# Properties predicted by machine learning

- LiNa$_{2}$P$_{2}$Sc [Ibam, orthorhombic]: ML-r2SCAN+SOC k-linear spin-splitting coefficient of the valence band 0.0000 eV Å
- K2PdWS4 [Fddd]: ML-r2SCAN+SOC k-linear spin-splitting coefficient of the valence band 0.0000 eV Å
- CdInAlTe2O2 [Cm]: ML-r2SCAN+SOC k-linear spin-splitting coefficient of the valence band 0.3379 eV Å
- AlGa$_{2}$LaS$_{6}$ [C2/c, monoclinic]: ML-r2SCAN+SOC k-linear spin-splitting coefficient of the valence band 0.0000 eV Å
- K$_{6}$O$_{6}$W [R$\bar{3}$, rhombohedral]: ML-r2SCAN+SOC k-linear spin-splitting coefficient of the valence band 0.0000 eV Å
- Br$_{3}$Cl$_{2}$Ga$_{5}$H$_{5}$ [Fmmm, orthorhombic]: ML-r2SCAN+SOC k-linear spin-splitting coefficient of the valence band 0.0000 eV Å
- C$_{10}$H$_{20}$O$_{6}$ [R3, rhombohedral]: ML-r2SCAN+SOC k-linear spin-splitting coefficient of the valence band 0.0640 eV Å
- O$_{3}$ScY [C2/m, monoclinic]: ML-r2SCAN+SOC k-linear spin-splitting coefficient of the valence band 0.0000 eV Å
- La2Mo3O12 [C2/c]: ML-r2SCAN+SOC k-linear spin-splitting coefficient of the valence band 0.0000 eV Å
- Ca2As3O6Cl [Pnma]: ML-r2SCAN+SOC k-linear spin-splitting coefficient of the valence band 0.0000 eV Å
- BrF$_{2}$Ir [C2/m, monoclinic]: ML-r2SCAN+SOC k-linear spin-splitting coefficient of the valence band 0.0000 eV Å
- Br$_{2}$I$_{2}$O$_{4}$PdRb$_{2}$ [Cmce, orthorhombic]: ML-r2SCAN+SOC k-linear spin-splitting coefficient of the valence band 0.0000 eV Å
- F$_{6}$NaSb [R$\bar{3}$, rhombohedral]: ML-r2SCAN+SOC k-linear spin-splitting coefficient of the valence band 0.0000 eV Å
- Ca$_{2}$P$_{2}$Zn [P6$_{3}$/mmc, hexagonal]: ML-r2SCAN+SOC k-linear spin-splitting coefficient of the valence band 0.0000 eV Å
- CeLi$_{2}$Se$_{3}$ [C2/m, monoclinic]: ML-r2SCAN+SOC k-linear spin-splitting coefficient of the valence band 0.0000 eV Å
- B$_{4}$CaF$_{2}$O$_{6}$ [P$\bar{1}$, triclinic]: ML-r2SCAN+SOC k-linear spin-splitting coefficient of the valence band 0.0000 eV Å